Estimated by a model fitted to DFT

According to ML-estimated r²SCAN+rVV10, tetragonal MoO2(100) with a hexagonal Pm(0001) overlayer has a work of separation of 3.33 J/m². According to ML-estimated r²SCAN+rVV10, ζ-Fe2N-type V2C(010) with a hexagonal NiAs(10-10) overlayer has a work of separation of 2.88 J/m². According to ML-estimated r²SCAN+rVV10, cubic RbBr(110) with a face-centered cubic Au(100) overlayer (remark: this method failed a lab check: work of separation) has a work of separation of 0.45 J/m². According to ML-estimated r²SCAN+rVV10, tetragonal PtS(101) with a cubic AuZn(110) overlayer (remark: this method failed a lab check: work of separation) has a work of separation of 1.67 J/m². According to ML-estimated r²SCAN+rVV10, Fm-3m K2Se(111) on R-3 MgPdF6(01-12) has a work of separation of 1.02 J/m². At the ML-estimated r²SCAN+rVV10 level, P-6m2 MoP(10-11) on Fddd Sc2Se3(001) (remark: this method failed a lab check: work of separation) shows a work of separation of 1.34 J/m². According to ML-estimated r²SCAN+rVV10, Fm-3m YH2(111) on Pmn21 Cu2HgSiS4(010) (remark: this method failed a lab check: work of separation) has a work of separation of 1.42 J/m². At the ML-estimated r²SCAN+rVV10 level, cubic LaPt2(111) with a tetragonal TiSb2(112) overlayer shows a work of separation of 2.71 J/m². At the ML-estimated r²SCAN+rVV10 level, monoclinic Co2Al9(101) with a cubic LaMg2(111) overlayer shows a work of separation of 2.8 J/m². According to ML-estimated r²SCAN+rVV10, orthorhombic Nb2B3(111) with a tetragonal NbRu(110) overlayer has a work of separation of 4.43 J/m². At the ML-estimated r²SCAN+rVV10 level, palmierite-type Sr3V2O8(0001) with a hexagonal close-packed Os(0001) overlayer (remark: this method failed a lab check: work of separation) shows a work of separation of 0.92 J/m². At the ML-estimated r²SCAN+rVV10 level, monoclinic ZnSiO3(100) with an orthorhombic Al4CO4(110) overlayer shows a work of separation of 2.04 J/m². According to ML-estimated r²SCAN+rVV10, cotunnite-type BaH2(001) with a tetragonal K2PdCl4(100) overlayer has a work of separation of 0.5 J/m². According to ML-estimated r²SCAN+rVV10, cubic HfB12(110) with a body-centered cubic W(110) overlayer has a work of separation of 5.65 J/m². At the ML-estimated r²SCAN+rVV10 level, tetragonal Hf2Ge(101) with a tetragonal Ni3P(100) overlayer shows a work of separation of 3.79 J/m². At the ML-estimated r²SCAN+rVV10 level, tetragonal LaOF(001) with a TiSi2(001) (Fddd) overlayer (remark: this method failed a lab check: work of separation) shows a work of separation of 1.49 J/m².